ZnV₂N₃ (zinc vanadium nitride) [#2] by ML-r2SCAN → estimated band gap 0.00 eV
Pm-3n V3Sn(100) on I-4 Cu2ZnSnS4(001) by ML-r²SCAN+rVV10 (remark: this method failed a lab check) → work of separation 3.22 J/m²
Sm₂O₂(CO₃) [#63], (130) surface plane, from the bulk band edges by ML-r2SCAN (remark: 4f levels left out) → ionization energy 6.11 eV
Si-Y-La-O-N glass (cation ratio Si:Y:La = 77:17:6, N/(N+O) = 0.28) by ML-HSE06 (remark: a learned potential made the glass) → estimated gap with tail states 4.62 eV
NaBaInTeO₆ [#188] by ML-r2SCAN → bulk modulus 90 GPa
ScSi on AlN(0001) by ML-r²SCAN with HSE06 band edges (remark: this method failed a lab check) → electron barrier 2.15 eV
As₂S₃ [#166], migration of the S vacancy, ion charge: -2, path: the easiest by ML-HSE06 on a learned potential's paths → migration barrier 0.60 eV
single-layer PdSe₂ on a NbSe₂ electrode by ML-r²SCAN+rVV10 with HSE06 band edges (remark: this method failed a lab check) → electron barrier 1.71 eV
amorphous Hf0.8Ge0.2O2 on In2AsP by ML-r²SCAN with hybrid band edges (remark: a learned potential made the glass; this method failed a lab check) → electron barrier 2.91 eV
TaNi₂Ga/Cd₂SeTe(110) metal-semiconductor junction by ML-r2SCAN → interface energy 0.89 J/m²
B₃InO₆ [#2], (010) surface plane, from the bulk band edges by ML-r2SCAN → ionization energy 7.72 eV
ordered ZnSn₀.₅Si₀.₅P₂ [#82], Sn-site Sb by ML-r²SCAN with HSE06 band edges (remark: further charges may be stable) → transition level above valence band (0/-1) 1.82 eV
Ti₃Pt₅/AlGaAs₂(001) metal-semiconductor junction by ML-r2SCAN → interface energy 0.91 J/m²
tin silicon hafnium oxide glass (Si/(Sn+Si+Hf) = 0.31, Hf/(Sn+Si+Hf) = 0.31) by ML-r²SCAN+rVV10 (remark: a learned potential made the glass) → Young's modulus 104 GPa
CsPuSb₂S₇ [#14] by ML-HSE06 → estimated band gap 2.11 eV
Pt-Cu-Au compound PtCu₂Au₈ [#12] by ML-r2SCAN → estimated band gap 0.00 eV